Surrogate-model predictions (not simulated directly).

| formula | space group | system | theory | remark | result |
|---|---|---|---|---|---|
| Rb4WF10 | I4 | - | ML-r²SCAN | - | E_f -2.99 eV per atom |
| Y2SeF4 | R-3m | at 300 K | ML-r²SCAN | - | monoisotopic lattice thermal conductivity 2.90 W m-1 K-1 |
| Nb(110) in contact with B-terminated MoB2(0001) (rhombohedral MoB2 structure) | - | - | ML-r²SCAN+rVV10 | this method failed a lab check | work of interfacial separation per unit area 5.62 J/m2 |
| Mg0.9375Zn0.0625Te/Mg0.6875Zn0.3125Te heterojunction, strained to GaP (110) | - | - | ML-HSE06+SOC | this method failed a lab check | valence band offset E_v(first layer) − E_v(second layer) -0.15 eV |
| ScNiGa2 contact on AlN(10-10) | - | - | ML-r²SCAN | - | specific interface energy γ_i 1.61 J/m2 |
| amorphous Si64Mg36 oxynitride with 7% N | - | - | ML-HSE | a learned potential made the glass | predicted band gap E_g including band-tail states 4.84 eV |
| Ag2ZnSiO4(102) surface | I-42m | - | ML-r²SCAN | - | ionization potential 5.90 eV |
| non-crystalline Mo0.54B0.3Si0.16 | - | - | ML-r²SCAN | a learned potential made the glass | ΔE_f -0.11 eV per atom |
| Cs2ScGaF6 | Fm-3m | - | ML-r²SCAN | - | E_f -3.28 eV per atom |
| LiGa(110)/InGaAs2(100) [zincblende (110)] | - | - | ML-r²SCAN+rVV10 | this method failed a lab check | interface separation energy 1.56 J/m2 |
| C17H13AgClN3O4S | P-1 | - | ML-r²SCAN+rVV10 | - | valence-band hole effective mass 9.1 mₑ |
| Ca3P2 | R-3c | - | ML-r²SCAN | - | G 20.1 GPa |
| Yb2(C2O4)(HPO3)2·4H2O(4-50) surface | P-1 | from the bulk band edges | ML-HSE | - | ionization potential 8.82 eV |
| KSi5O13 | P21 | - | ML-HSE | - | predicted electronic band gap 3.57 eV |
| Y5GaSe4 | I4/m | - | ML-r²SCAN | - | predicted electronic band gap 0.00 eV |
| CuTe contact on GaN(10-10) | - | - | ML-r²SCAN with HSE06 band edges | this method failed a lab check | Schottky barrier height for electrons 1.34 eV |
| non-crystalline Ge0.46Se0.38Sb0.16 | - | - | ML-r²SCAN with HSE06's shift | a learned potential made the glass; this method failed a lab check | predicted optical band gap (Tauc) 0.53 eV |
| La(111) on CaF2(111) (fluorite structure) | - | - | ML-r²SCAN+rVV10 with HSE06 band edges | - | Schottky barrier height for electrons 2.06 eV |
| Hf3Tc2Au | P4/mmm | - | ML-r²SCAN | - | G 75 GPa |
| Be2TeSe | Cmmm | (100) surface | an ML model of the study of adsorption in HSE06 (starting from r²SCAN+rVV10's structures) | - | E_ads(H) from HSE06 1.36 eV |
| Ti8ScTlSi2C6 | P3m1 | - | ML-r²SCAN | - | bulk modulus 171 GPa |
| BaZr(YO3)2 | R-3 | - | ML-HSE | - | ε_inf 3.45 |
| amorphous Al0.6Si0.4O1.7 on monolayer MoS2 | - | - | ML-r²SCAN with hybrid band edges | a learned potential made the glass; this method failed a lab check | conduction-band offset ΔE_c (insulator minus the semiconductor) 2.48 eV |
| Pt3Rh/a-HfO2 interface, interfacial oxygen 4.5 nm⁻² | - | - | ML-r²SCAN | a learned potential made the glass | unrelaxed W_ad 2.07 J/m2 |